Neural-network predictions for materials that may not exist

1. (110)-oriented Ni3ScSe4 surface (space group I-42m, no. 121): ML-r2SCAN meta-GGA specific surface energy 0.45 J m-2
2. Al7Ga14Pb3 (space group P-6m2, no. 187): ML-r2SCAN meta-GGA orientation-averaged linear expansion coefficient α(300 K) 20.6 ppm/K
3. Y5SiSe5 (space group C2/m): ML-r²SCAN+rVV10 Drude plasma energy ħΩ_p 2.79 eV
4. HgBeS2 (space group Pmm2), temperature: 300: ML-r²SCAN+rVV10 directionally averaged lattice thermal conductivity κl at 300 K for a monoisotopic composition (Peierls–Boltzmann equation, r2SCAN) 2.49 W m-1 K-1
5. NiSi (011) on an In2Si2O7 (010) substrate: ML-r²SCAN+rVV10 with HSE06 band edges (remark: this method failed a lab check) barrier height ΦBn 0.72 eV
6. Lu3Ga5O12 (space group Ia-3d), Ni on O's site, in the growth that favours it most: ML-r²SCAN with HSE06 band edges (remark: further charges may be stable) defect formation energy with EF halfway between the VBM and CBM 3.16 eV
7. Ni2V2O7 (space group P-1), (010) surface, from the bulk band edges: ML-HSE06 hybrid DFT ionization energy 8.13 eV
8. Ge5As5P24 (space group P-1), Ge and As on each other's sites, charge: 0: ML-r²SCAN+rVV10 site-exchange energy for two neighboring atoms 0.31 eV
9. AuHgInSe3 (space group Cc, no. 9), neutral vacant Au site (Va_Au), Au-rich regime: ML-r²SCAN+rVV10 defect formation enthalpy ΔHf 0.71 eV
10. Sc3Pt on top of a-SiO2: ML-r2SCAN meta-GGA (remark: a learned potential made the glass; this method failed a lab check) EWF 3.31 eV
11. Ag2Cu2ThSiO4(AsO4)2 (space group I41/acd, no. 142): ML-r2SCAN meta-GGA estimated band gap 1.15 eV
12. Fe2Co3Si (space group P63/mmc), (11-23) surface: ML-r2SCAN meta-GGA specific surface energy 2.44 J m-2
13. Y2Pd9In (space group Pnnm, no. 58): ML-r2SCAN meta-GGA B0 142 GPa
14. BaSbO2F (space group Cmcm): ML-r2SCAN meta-GGA (remark: without LO-TO splitting) highest optical phonon frequency at Γ 629 cm^-1
15. InFeN2 (space group P1), temperature: 300: ML-r²SCAN+rVV10 directionally averaged lattice thermal conductivity κl at 300 K for a monoisotopic composition (Peierls–Boltzmann equation, r2SCAN) 30.6 W m-1 K-1
16. AlSbTe3 (space group C2/m, no. 12): ML-r²SCAN+rVV10 formation energy from the elements -0.27 eV per atom
17. In(101) on HfC(110) (rock salt structure): ML-r²SCAN+rVV10 (remark: this method failed a lab check) work of separation W_sep 2.80 J m-2
18. amorphous Y56Si28Sc16 oxide: ML-r2SCAN meta-GGA (remark: a learned potential made the glass) per-atom formation energy -3.47 eV per atom
19. amorphous Te-S-Si (17 at.% S and 9 at.% Si, balance Te): an ML model of a learned potential volumetric mass density 4.97 g/cm^3
20. NiCuSiAs (space group P4/nmm), (111) surface: ML-DFT (PBEsol) specific surface energy 0.83 J m-2
21. Ba3SrZn9Ru3 (space group P-43m, no. 215): ML-r2SCAN meta-GGA formation energy from the elements -0.14 eV per atom
22. LaTeSbO6 (space group Fdd2, no. 43): ML-r2SCAN meta-GGA estimated band gap 3.36 eV
23. Bi6Sn3WO18 (space group P1, no. 1), Nb incorporated on the W sublattice (Nb_W), under the most favorable growth conditions for the defect: ML-r²SCAN with HSE06 band edges (remark: further charges may be stable) defect formation energy with EF halfway between the VBM and CBM 0.43 eV
24. amorphous SiO2/HfO2 with an oxide layer of 50% Ga and 50% Ge: ML-r2SCAN meta-GGA (remark: a learned potential made the glass; this method failed a lab check; the HfO2 is largely crystalline) ΔVt 0.069 V
25. Cs3Fe2S4 (space group Pnma, no. 62), 300 K: ML-r²SCAN+rVV10 κ_lat without phonon-isotope scattering 0.70 W m-1 K-1
26. Al3Si3Ag3S8O4 (space group C2/c): ML-r2SCAN meta-GGA formation energy from the elements -1.52 eV per atom
27. NaTa0.25Sb0.75O3/Ba0.5Pb0.5SnO3 heterostructure, (001) orientation, at the in-plane lattice constant of SrTiO3: an ML model of a dielectric-dependent hybrid+SOC (remark: this method failed a lab check) CBO (second layer relative to the first layer) -0.19 eV
28. Nb9Cu2SiNiS19 (space group Fmm2, no. 42): ML-r2SCAN meta-GGA estimated band gap 0.00 eV
29. CaFeTeO6 (space group P-31c), (2-1-12) surface: ML-r2SCAN meta-GGA specific surface energy 0.83 J m-2
30. amorphous In85Zn9Sn6 oxide: ML-r²SCAN+rVV10 (remark: a learned potential made the glass) modulus of elasticity in tension 110 GPa
31. Cu5ReN4 (space group Pmmn, no. 59): ML-r2SCAN meta-GGA effective mass of holes 1.03 m0
32. (11-20)-oriented BiGeSe2I surface (space group R3m, no. 160): ML-r2SCAN meta-GGA ionization energy 5.37 eV